A machine-learned model estimated all of the following values to approximate the stated functional; they are not calculations or measurements. Some random noise has been added.

ML-estimated r2SCAN+rVV10 puts the relaxed film-substrate work of separation for Bi(0001) on YB6(111) (calcium hexaboride structure) with 1.3e15 B atoms per square centimetre where the two meet (remark: this method has passed no lab check, and failed one on pairs that react) at about 0.6 J/m².
The ML-estimated HSE06 result for the neutral-pair binding energy of a single Pd interstitial directly beside an extra Mo atom between lattice sites in bixbyite Sc2O3 is about 1.2 eV.
Going by ML-estimated HSE06, the neutral-state binding energy for the nearest-neighbour pair of one Pt atom in place of a host La atom and interstitial B in hexagonal La2O3 should be 3.7 eV.
The ML-estimated r2SCAN functional places the bulk-to-interface transfer energy (dopant energy at the best interface site minus that in the semiconductor) for the Al_Si substitutional defect in the interfacial region of Nb (bcc)/SiGe(001) (remark: an idealized interface) at -0.86 eV.
We consider the Co interstitial at the interface between Tl (hcp) and SiGe(110) (remark: an idealized interface), for which the ML-estimated r2SCAN bulk-to-interface segregation energy is -1.05 eV.
For the segregation energy (energy change on moving the dopant from inside the semiconductor to its most stable interface site) for N at an interstitial site at the interface that Ge(111) forms with Y (hcp) (remark: an idealized interface), the ML-estimated r2SCAN value is -3.5 eV.
The ML-estimated r2SCAN functional places the dopant segregation energy (positive if the dopant prefers the semiconductor interior to every interface site) for one N atom in place of a host Ge atom at the interface between PtIn2 (relaxed from COD 9009697) and Ge(110) (remark: an idealized interface) at about -2.2 eV.
Next is a pair of adjacent defects in GaP (F-43m) comprising one Au atom in an interstitial position and Cl at an interstitial site, where ML-estimated HSE06 puts the binding energy (separated minus paired, all defects neutral) at 1.25 eV.
Next is the centre in InP resulting from the capture of Sc at an interstitial site by a vacancy on the In sublattice, where ML-estimated HSE06 puts the neutral complex binding energy at 4.5 eV.
ML-estimated r2SCAN segregation energy (energy change on moving the dopant from inside the semiconductor to its most stable interface site) for a single Zr interstitial at the plane of contact between HfGe2 (C49) and Si(110) (remark: an idealized interface): -1.7 eV.
The entry for Nb(110) on V2C(111) (ζ-Fe2N structure) with 6.7e14 atoms/cm² of H trapped beneath the film (remark: not checked against measurements) records the ML-estimated r2SCAN work of separation after relaxation as 3.41 J/m2.
The table lists the ML-estimated r2SCAN+rVV10 film-substrate work of separation (including relaxation, with the impurity remaining on the surface where it is more stable) for the interface between Tl(0001) and V-ended VB2(0001) (aluminium diboride structure) containing a sheet density of 8.6e14 F atoms per cm² (remark: this method has passed no lab check, and failed one on pairs that react) as about 0.84 J/m².
Note that the ML-estimated r2SCAN dopant segregation energy (best interface site relative to the semiconductor interior, negative if the interface is preferred) for Ti5Si3 (Mn5Si3 type) on Ge(110) with an extra F atom between lattice sites at the interface (remark: an idealized interface) is -1.8 eV.
Turning to the Ag-on-Si substitution directly beside an extra Cl atom between lattice sites in 3C-SiC, the ML-estimated HSE06 neutral-pair binding energy (positive when the pair is more stable than its separate neutral parts) amounts to about 2.30 eV.
At the ML-estimated r2SCAN+rVV10 level, the film-substrate work of separation (including relaxation, with the impurity remaining on the surface where it is more stable) for the Sn(100)/baddeleyite-type HfO2(001) stack with an amount of F equivalent to 1/3 ML between the layers (remark: this method failed a lab check: a work of adhesion's change between two substrates) is 1.3 J/m².
Turning to Se occupying one Si site at the interface that SiGe(110) forms with V (remark: an idealized interface), the ML-estimated r2SCAN segregation energy (energy change on moving the dopant from inside the semiconductor to its most stable interface site) amounts to about -2.3 eV.
